Ca3C2 (space group #127) by ML-DFT-r2SCAN → E_coh per atom 4.28 eV atom⁻¹
AgAl2O6 (space group #12) by ML-DFT-r2SCAN → E_coh per atom 4.71 eV atom⁻¹
Al2Ge (space group Cmcm) by ML-DFT-r2SCAN → E_coh per atom 3.52 eV atom⁻¹
Y3CrSe4 (space group #215) by ML-DFT-r2SCAN → E_coh per atom 4.84 eV atom⁻¹
Bi6Au2ON (space group #225) by ML-DFT-r2SCAN → E_coh per atom 2.85 eV atom⁻¹
Ca10AlTi8NbHf10O50 (space group P-1) by ML-r2SCAN+rVV10 → E_coh per atom 7.11 eV atom⁻¹
LaY2ZnAu3 (space group C2/m) by ML-DFT-r2SCAN → E_coh per atom 4.22 eV atom⁻¹
GeSi4C5 (space group P63mc) by ML-r2SCAN+rVV10 → E_coh per atom 6.37 eV atom⁻¹